{"formula": "intermetallic Ga3Sc2", "sg": "P4/mbm, no. 127", "case": "(111) face", "xc": "ML-DFT (r2SCAN)", "WF [eV]": 3.99}
{"formula": "WPt12Zn3", "sg": "P4/mmm", "case": "(113) surface", "xc": "ML-DFT (r2SCAN)", "WF [eV]": 5.23}